To the reader: each result here is what a machine-learned model estimates the named functional would give, not a calculation or measurement. Some random noise has been added.

[ML-predicted HSE06] The pair binding strength (energy by which the neutral pair lies below its separate neutral constituents) for the Mg-on-In substitution directly beside the Si-on-P substitution in InP is -0.2 eV.
In the ML-predicted HSE06 description of the first-neighbour pair formed by substitutional Al on the Ca site and the Cl-on-F substitution in fluorite CaF2, the pair binding strength (energy by which the neutral pair lies below its separate neutral constituents) is 0.7 eV.
This section concerns BAs containing H substituting for As and the Al_B substitutional defect as nearest neighbours, whose neutral complex binding energy in ML-predicted HSE06 is 2.14 eV.
In ML-predicted HSE06, the defect binding energy (pair and separate parts all uncharged, positive means bound) associated with the Ba_Si substitutional defect and a single Li interstitial on neighbouring sites in SiO2 is about 7.3 eV.
In the ML-predicted HSE06 description of a pair of adjacent defects in zinc-blende ZnS comprising substitutional Na on the Zn site and F at a site normally held by S, the pair binding strength (energy by which the neutral pair lies below its separate neutral constituents) is 3.8 eV.
The predicted complex binding energy (sum of the two neutral formation energies minus that of the neutral pair) for AlN containing interstitial O and H substituting for N as nearest neighbours, using ML-predicted HSE06, is 4.3 eV.
With the ML-predicted HSE06 functional, the complex binding energy (sum of the two neutral formation energies minus that of the neutral pair) for C at a site normally held by O and Re substituting for Cu on neighbouring sites in Cu2O works out to 2.4 eV.
